Predictions of a model fitted to DFT for real and hypothetical materials (not simulated directly).

ML-r2SCAN meta-GGA run on PdAuCsF5 (Imma) finished: net magnetization = 0.00 Bohr magnetons per atom